Estimates, from a fitted model

For each compound: ML-estimated band gap [electronvolts]; ML-estimated average volume per atom [Å³]
CsY(SO3)2: 5.83 17.2
In0.4B0.6P: 1.67 16.4
GdGa(SbO4)2: 3.62 12.2
CdICl: 4.20 30
MgF1.84Cl0.16: 10.31 11.9
Fe3K3MnS6Te: 1.02 24
TlInTe1.95Sb0.05: 0.70 32
Li4S6: 2.35 18.3
copper indium aluminum sulfide CuIn0.68Al0.32S2: 1.90 20
cesium indium tungsten oxide CsIn0.1W1.9O6: 3.15 15.8
Ba2SiSe4: 3.00 30
molybdenum hafnium sulfide Mo0.03Hf0.97S2: 1.90 22
Zr2V2Re2S9: 0.46 18.0
rubidium lithium zinc sulfide RbLiZnS2: 3.76 22
Li2Ta15O32: 0.66 11.8
LiIn3As2Se2: 1.25 27
strontium lanthanum copper sulfide SrLaCuS3: 2.44 23
BaCa6ScGe7N13: 3.20 14.3
intermetallic Zn0.11Ga2.89Ru: 0.62 17.3
Sn2SO5: 3.64 14.9
Hf(TeO4)2: 3.43 12.0
Ba2As2S0.02Se4.98: 1.47 29
BaMo0.2W0.8O4: 4.32 16.3
Pr2SiTe5: 0.87 31